Al0.1875Ga0.8125P/AlP on GaAs(110) | ML-HSE06+SOC (remark: this method failed a lab check) | hole barrier from the first layer into the second: 0.5 eV
Ga0.8125Al0.1875Sb/Al0.75In0.25As interface, pseudomorphic on InP(110) | ML-HSE06+SOC (remark: this method failed a lab check) | hole barrier from the first layer into the second: 1.2 eV
AlAs/Al0.0625Ga0.9375As on InP(001) | ML-HSE06+SOC (remark: this method failed a lab check) | hole barrier from the first layer into the second: -0.5 eV
Ga0.25Al0.75As/AlP interface, pseudomorphic on GaAs(001) | ML-HSE06+SOC (remark: this method failed a lab check) | hole barrier from the first layer into the second: 0.5 eV
In0.3125Al0.5625Ga0.125Sb/In0.4375Al0.5625As0.4375Sb0.5625 interface, pseudomorphic on GaSb(001) | ML-HSE06+SOC (remark: this method failed a lab check) | hole barrier from the first layer into the second: 0.3 eV
Zn0.3125Cd0.125Mg0.5625S0.4375Se0.5625/Al0.25Ga0.75As0.0625Sb0.9375 on InAs(001) | ML-HSE06+SOC (remark: this method failed a lab check) | hole barrier from the first layer into the second: -1.9 eV
InAs0.625P0.375/Al0.8125Ga0.1875As0.375Sb0.625 on InAs0.125P0.875(001) | ML-HSE06+SOC (remark: this method failed a lab check) | hole barrier from the first layer into the second: -0.2 eV
In0.6875Ga0.3125As0.875Sb0.125/AlSb interface, pseudomorphic on InAs(110) | ML-HSE06+SOC (remark: this method failed a lab check) | hole barrier from the first layer into the second: -0.1 eV
Ga0.4375Al0.5625P/AlAs interface, pseudomorphic on InP(001) | ML-HSE06+SOC (remark: this method failed a lab check) | hole barrier from the first layer into the second: 0.0 eV
Ga0.1875Al0.8125As/Ga0.875In0.125As interface, pseudomorphic on GaP0.5Sb0.5(001) | ML-HSE06+SOC (remark: this method failed a lab check) | hole barrier from the first layer into the second: -0.4 eV
Zn0.5625Mg0.4375Te/In0.4375Al0.5625As on InAs(110) | ML-HSE06+SOC (remark: this method failed a lab check) | hole barrier from the first layer into the second: -0.2 eV
GaSb0.5625As0.4375/Si0.0625Ge0.90625Sn0.03125 interface, pseudomorphic on Si0.25Ge0.75(001) | ML-HSE06+SOC (remark: this method failed a lab check) | hole barrier from the first layer into the second: 0.1 eV
Ga0.6875In0.3125As/InSb0.1875As0.8125 interface, pseudomorphic on GaAs0.0625Sb0.9375(001) | ML-HSE06+SOC (remark: this method failed a lab check) | hole barrier from the first layer into the second: 0.0 eV
Ga0.0625In0.9375As/Al0.375In0.625As interface, pseudomorphic on GaSb(001) | ML-HSE06+SOC (remark: this method failed a lab check) | hole barrier from the first layer into the second: 0.1 eV
Ga0.25Al0.75As/Al0.875In0.125P interface, pseudomorphic on In0.25Al0.75P(001) | ML-HSE06+SOC (remark: this method failed a lab check) | hole barrier from the first layer into the second: 0.6 eV
GaP0.6875As0.3125/In0.1875Al0.375Ga0.4375P interface, pseudomorphic on AlP(001) | ML-HSE06+SOC (remark: this method failed a lab check) | hole barrier from the first layer into the second: 0.4 eV
AlAs0.375P0.625/In0.25Al0.75As0.625Sb0.375 on InP(110) | ML-HSE06+SOC (remark: this method failed a lab check) | hole barrier from the first layer into the second: -0.7 eV
Mg0.625Hg0.375Se/In0.5625Ga0.4375As0.625Sb0.375 interface, pseudomorphic on InAs0.0625P0.9375(110) | ML-HSE06+SOC (remark: this method failed a lab check) | hole barrier from the first layer into the second: -1.4 eV
In0.25Al0.125Ga0.625N/In0.375Al0.625N on Al0.1875Ga0.8125N(0001) | ML-HSE06+SOC (remark: this method failed a lab check) | hole barrier from the first layer into the second: 0.1 eV
Cd0.6875Hg0.3125S/Mg0.75Hg0.25S interface, pseudomorphic on InAs(110) | ML-HSE06+SOC (remark: this method failed a lab check) | hole barrier from the first layer into the second: 0.4 eV
InP0.1875As0.8125/GaSb0.6875As0.3125 interface, pseudomorphic on InAs(001) | ML-HSE06+SOC (remark: this method failed a lab check) | hole barrier from the first layer into the second: -0.6 eV
Ge0.34375Si0.65625/MgS interface, pseudomorphic on Ge(110) | ML-HSE06+SOC (remark: this method failed a lab check) | hole barrier from the first layer into the second: 2.5 eV
Ga0.0625In0.9375As/InSb0.375As0.625 interface, pseudomorphic on InP(110) | ML-HSE06+SOC (remark: this method failed a lab check) | hole barrier from the first layer into the second: -0.5 eV
In0.125Al0.5Ga0.375As0.9375P0.0625/Zn0.9375Mg0.0625Se on GaAs(001) | ML-HSE06+SOC (remark: this method failed a lab check) | hole barrier from the first layer into the second: 0.8 eV
Cd0.5Zn0.5S/Cd0.5625Zn0.4375S interface, pseudomorphic on GaAs(001) | ML-HSE06+SOC (remark: this method failed a lab check) | hole barrier from the first layer into the second: 0.0 eV
GaSb0.625As0.375/Al0.5In0.5As interface, pseudomorphic on InP(001) | ML-HSE06+SOC (remark: this method failed a lab check) | hole barrier from the first layer into the second: 0.8 eV
CdSe/Al0.125In0.875P interface, pseudomorphic on InP(001) | ML-HSE06+SOC (remark: this method failed a lab check) | hole barrier from the first layer into the second: -0.2 eV
CdSe0.9375S0.0625/ZnTe interface, pseudomorphic on InAs(110) | ML-HSE06+SOC (remark: this method failed a lab check) | hole barrier from the first layer into the second: -0.8 eV
Al0.5625Ga0.4375As0.9375P0.0625/In0.125Al0.4375Ga0.4375As on GaAs(001) | ML-HSE06+SOC (remark: this method failed a lab check) | hole barrier from the first layer into the second: -0.2 eV
Ga0.375Al0.625As/GaP0.875As0.125 interface, pseudomorphic on GaP(110) | ML-HSE06+SOC (remark: this method failed a lab check) | hole barrier from the first layer into the second: 0.3 eV
Ge0.4375Si0.5625/Ge0.65625Si0.34375 interface, pseudomorphic on GaAs(001) | ML-HSE06+SOC (remark: this method failed a lab check) | hole barrier from the first layer into the second: -0.1 eV
In0.625Ga0.375As/In0.5Al0.5As on InAs(110) | ML-HSE06+SOC (remark: this method failed a lab check) | hole barrier from the first layer into the second: 0.2 eV